Surrogate-model predictions

ML-r²SCAN gives vanadium hopping between interstitial positions in tetragonal SnO (+1 charge state) a migration barrier of 0.89 eV.